According to ML-r2SCAN meta-GGA, a neutral V_N center in Sc₃N₂F₃ (R3̄m) (nitrogen chemical potential at its upper limit) has an E_f of 4.2 eV.
At the ML-HSE06 hybrid DFT level, a neutral V_O center in TlBa₂TaO₆ (R3̄m) (oxygen chemical potential at its upper limit) shows an E_f of 2.4 eV.
At the ML-r2SCAN+rVV10 level, a neutral V_Se center in BaLaAgSe₃ (Cmcm) (selenium chemical potential at its upper limit) shows an E_f of 3.2 eV.
According to ML-r2SCAN meta-GGA, a neutral V_P center in La₂Fe₁₂P₇ (P6̄) (phosphorus chemical potential at its upper limit) has an E_f of 2.7 eV.
At the ML-r2SCAN meta-GGA level, a neutral V_Ag center in GdAgSn (P6₃mc) (silver chemical potential at its upper limit) shows an E_f of 0.9 eV.
According to ML-r2SCAN meta-GGA, a neutral V_S center in Rb₂Pd₃S₄ (Fddd) (sulfur chemical potential at its upper limit) has an E_f of 2.2 eV.
According to ML-r2SCAN meta-GGA, a neutral V_Pt center in Ca₂₄Pt₁₅Zn₁₀ (R3m) (platinum chemical potential at its upper limit) has an E_f of 0.9 eV.
According to ML-r2SCAN+rVV10, a neutral S vacancy in AgIn5S8 (F-43m) (S-rich) has an E_f of 1.9 eV.